cubic GeTi₃ (space group Pm3̄n, #223), V_{Ti} migration, path: the easiest by ML-r2SCAN on a learned potential's paths → migration barrier 0.4 eV
In2AlP3 (space group Imm2), Al migration by the vacancy mechanism, charge: 1, path: the easiest by ML-HSE06 on a learned potential's paths → migration barrier 2.2 eV
KCuMoS4 (space group I-4), S migration by the interstitial mechanism, path: the easiest by ML-r2SCAN+rVV10 on a learned potential's paths → migration barrier 0.6 eV
orthorhombic O₂Pd (space group Pbcn, #60), V_{O} migration, ion charge: 3, path: the easiest by ML-r2SCAN on a learned potential's paths → migration barrier 1.6 eV
Y2S3 (space group Pnma), S migration by the interstitial mechanism, path: the easiest by ML-HSE06 on a learned potential's paths → migration barrier 0.5 eV
BeAl2Se4 (space group I-4), Se migration by the vacancy mechanism, charge: -2, path: the easiest by ML-HSE06 on a learned potential's paths → migration barrier 1.5 eV
orthorhombic Ir₂O₃ (space group Pbcn, #60), V_{Ir} migration, ion charge: 3, path: the easiest by ML-HSE06 on a learned potential's paths → migration barrier 2.6 eV
triclinic LaMn₂Mo₂O₁₂Sr₃ (space group P1, #1), V_{Sr} migration, ion charge: 2, path: the easiest by ML-r2SCAN+U on a learned potential's paths → migration barrier 2.6 eV